# Estimates from a network trained on simulations

Task: estimate the ML-r²SCAN+rVV10 with HSE06 band edges result for MoO3(100) (Pnma) on MgGeAs2(100) (I-42d).
Answer: band offset VBM(film) − VBM(substrate) -2.57 eV

Q: What does ML-r2SCAN give for orthorhombic La2O3 (space group Cmcm, #63)?
A: The E_f is -3.63 eV/atom.

Q: What does ML-r²SCAN+rVV10 give for AlHfTiGeOx glass (Al:Hf:Ti:Ge = 36:33:27:4) (remark: a learned potential made the glass)?
A: The density is 5.84 g/cm^3.

Task: estimate the ML-r²SCAN with HSE06 band edges result for Mo on Mg's site in Mg3MoO6 (space group R-3) (in the growth that favours it most) (remark: further charges may be stable).
Answer: formation energy ΔE_f with the Fermi level at the center of the bandgap -2.31 eV

Task: estimate the ML-r2SCAN result for rhombohedral Be27PoS26 (space group R3m, #160).
Answer: static k value 7.4

Task: estimate the ML-r2SCAN result for Rh alloyed with Se (T = 600 K).
Answer: ΔG_seg at grain boundaries -1.11 eV

Task: estimate the ML-r²SCAN+rVV10 result for amorphous Hf74Al26 oxynitride with 18% N (remark: a learned potential made the glass).
Answer: tensile modulus 161 GPa

Q: What does an ML model of the study of a defect (r²SCAN, against HSE06's band edges) give for Cu on the Ge site (CuGe) in orthorhombic CuGeO3 (space group Pnma, #62) (remark: further charges may be stable)?
A: The defect formation energy at mid-gap under the most favorable growth conditions is 1.80 eV.

Task: estimate the ML-r2SCAN result for LaSn3/SiGe(110).
Answer: interfacial energy σ 0.49 J m⁻²

Task: estimate the ML-r²SCAN+rVV10 result for monoclinic Cs4I2BrF (space group P2/m, #10).
Answer: electron effective mass 0.40 mₑ

Task: estimate the ML-r²SCAN+rVV10 result for rhombohedral ordered ScBiSe1.5S1.5 (space group R-3m, #166).
Answer: shear modulus μ 22.5 GPa

Task: estimate the ML-r²SCAN+rVV10 result for hexagonal YPt2Sn (space group P6_3/mmc, #194).
Answer: shear modulus μ 56 GPa

Task: estimate the ML-r2SCAN result for the dilute limit of P doping in W.
Answer: enthalpy of solution from the pure element 1.39 eV

Q: What does an ML model of the study of a defect (r²SCAN+rVV10, against HSE06's band edges) give for Zn on Nb's site in NbSe2Cl2 (space group P-1) (remark: further charges may be stable)?
A: The defect formation energy at mid-gap under the most favorable growth conditions is 1.36 eV.

Q: What does ML-DD-r²SCANH with spin-orbit coupling give for CuAu2PS4 (space group P1)?
A: The predicted bandgap is 2.03 eV.

Q: What does ML-HSE06 give for rhombohedral TlYS2(01-18) (space group R-3m, #166) (from the bulk band edges)?
A: The valence band maximum below the vacuum level is 4.74 eV.